Approximate values: calculated results with some random noise added.

For F_O-Hᵢ in ordered Hf₀.₅Zr₀.₅O₂ (Pc, monoclinic, ordered alloy), the metastable transition level ε(2-/-) measured down from the CBM at the approximate HSE06 level of theory is 0.91 eV.
Turning to C_O-Ga_Hf in ordered Hf₀.₅Zr₀.₅O₂ (Pc, monoclinic, ordered alloy) (remark: the host may rearrange around C_O–Ga_Hf(+5); C_O–Ga_Hf(+5) may not be converged), the approximate HSE06 metastable transition level ε(4+/5+) measured down from the CBM amounts to about 2.0 eV.
Going by approximate HSE06, the metastable transition level ε(+/2+) measured down from the CBM for As_Si-Hᵢ in zinc blende Si₀.₅Ge₀.₅ (F4̄3m, cubic, ordered alloy) (remark: As_Si–H_i can rearrange into a lower defect) should be about 0.6 eV.
The predicted metastable transition level ε(0/+) measured down from the CBM for Ca_Ga-Gaᵢ in beta-gallium(III) oxide, using approximate HSE06, is about -0.1 eV.
For Al_Y-Ge_Y in cubic yttria (Ia3̄, cubic), the metastable transition level ε(0/+) measured down from the CBM at the approximate HSE06 level of theory is about 1.19 eV.
In this work, the metastable transition level ε(2+/3+) measured down from the CBM for Al_La-N_O in A-lanthana at the approximate HSE06 level is 3.66 eV.
Here the metastable transition level ε(2-/-) measured down from the CBM for Ga on Zr's site next to Ga on Zr's site in monoclinic ZrO2 (P21/c) is given by approximate HSE06 as about 3.95 eV.
Checked the approximate HSE06 metastable transition level ε(0/+) measured down from the CBM for N on O's site next to Si on Hf's site in monoclinic HfO2 (P21/c) and got about 2.9 eV.
We consider Hᵢ-Hᵢ in HfSiO₄ (hafnium silicate) (I4₁/amd, tetragonal), for which the approximate HSE06 metastable transition level ε(+/2+) measured down from the CBM is 0.9 eV.
